Machine-learning estimates, not calculations

Calculations on the interstitial P atom in charge state +3 in zinc-blende ZnSe with surrogate r2SCAN yield an energy barrier for diffusion (excluding formation) of 1.12 eV.

Calculations on Fe in interstitial configuration, q = +1 in ZrO2 (P42/nmc) (tetragonal) with ML-estimated r2SCAN yield a migration enthalpy of 1.95 eV.

Calculations on Li on the Ga site paired with a Ga vacancy in the -5 charge state in wurtzite GaN with estimated r2SCAN yield a migration barrier of 1.95 eV.

Calculations on Se on interstitial sites, q = +2 in Al2O3 (R-3c) (corundum) with ML-HSE06 yield a migration energy of 2.4 eV.

Calculations on vacancy-assisted Cl on Ti sites (with V_Ti) in C54 TiSi2 with ML-estimated r2SCAN yield a migration barrier of 3.62 eV.

Calculations on interstitially diffusing Au, q = +1 in YOF (R-3m) (rhombohedral) with ML-r2SCAN yield a kinetic barrier to long-range diffusion of 1.39 eV.

Calculations on vacancy-assisted W on N sites (with V_N) in TaN (WC-type) with surrogate r2SCAN yield a hopping barrier for long-range diffusion of 4.78 eV.

Calculations on the +1 state of Al atom at an interstitial site in InGaZnO4 (P2/m) (ordered crystalline) with ML-estimated r2SCAN yield a migration barrier of 1.25 eV.